Estimates for ideal, clean interfaces

Zr3Ge(100) [P42/n] on an YSi2(10-10) [P6/mmm] substrate was studied in ML-estimated r²SCAN+rVV10, where its work of separation (WoS) equals 3.51 J/m². Within ML-estimated r²SCAN+rVV10, Th3N4(01-15) [R-3m] on a Gd3BiO3(20-1) [C2/m] substrate is found to have a work of separation (WoS) of 1.89 J/m². Within ML-estimated r²SCAN+rVV10, Pm-3m NiAl(110) on I4/mcm Ta2B(001) is found to have a work of separation (WoS) of 3.95 J/m². MgGeO3(110) [C2/c] on a Sm2O2Te(103) [I4/mmm] substrate was studied in ML-estimated r²SCAN+rVV10, where its work of separation (WoS) equals 1.1 J/m². Within ML-estimated r²SCAN+rVV10, SrTl(111) [Pm-3m] on a Mg(0001) [P63/mmc] substrate is found to have a work of separation (WoS) of 1.27 J/m². Within ML-estimated r²SCAN+rVV10, RuAl(110) [Pm-3m] on a Ba2SnO4(001) [I4/mmm] substrate (remark: this method failed a lab check: work of separation) is found to have a work of separation (WoS) of 0.73 J/m². MoSi2(001) [I4/mmm] on a TiN(100) [Fm-3m] substrate was studied in ML-estimated r²SCAN+rVV10, where its work of separation (WoS) equals 1.62 J/m². Within ML-estimated r²SCAN+rVV10, HfB2(11-20) [P6/mmm] on a ScPt3(100) [Pm-3m] substrate is found to have a work of separation (WoS) of 4.59 J/m².